Estimates from a network trained on simulations

| formula | space group | theory | result |
|---|---|---|---|
| KNi2O4 | R-3m, #166 | ML-r2SCAN+U | lead of parallel spins over the best other order -1 meV per magnetic atom |
| MgMn3Co12 | P4/mmm | ML-r2SCAN | highest plasma frequency 4.6 eV |